Surrogate-model predictions for materials that may not exist

Task: estimate the ML-HSE06 + SOC result for the junction between GaSb and InAs1−xPx (x = 0.4375) on a (001) InP substrate (remark: this method failed a lab check).
Answer: conduction band step from GaSb to InAs0.5625P0.4375 -0.81 eV

Task: estimate the ML-r2SCAN result for amorphous Mg55Ca45 oxynitride with 50% N (remark: a learned potential made the glass).
Answer: static dielectric constant 13.9

Task: estimate the ML-HSE06 + SOC result for the junction between AlxGa1−xAs (x = 0.9375) and AlxGa1−xSb (x = 0.375) on a (001) In0.0625Al0.9375Sb substrate (remark: this method failed a lab check).
Answer: valence band step from Al0.375Ga0.625Sb to Al0.9375Ga0.0625As -0.55 eV

Task: estimate the ML-r2SCAN with hybrid band edges result for a Ba2P2S7/GaN stack (remark: a learned potential made the glass; this method failed a lab check).
Answer: electron barrier height 1.90 eV

Q: What does ML-r2SCAN give for BaSrZrTiGa2O9 [C2] (at 300 K)?
A: The isotopically pure lattice thermal conductivity is 2.51 W/m-K.

Task: estimate the ML-r2SCAN result for Ba2Sr2CdPo2WO12 [#1].
Answer: formation energy per atom -2.27 eV per atom

Q: What does ML-r2SCAN+rVV10 with HSE06 band edges give for the interface between Zn (0001) and CaF2 (111) (fluorite structure)?
A: The n-type Schottky barrier height is 3.68 eV.

Q: What does ML-r2SCAN+rVV10 give for CsTlHgBr6 [#149]?
A: The electron effective mass m* is 0.85 mₑ.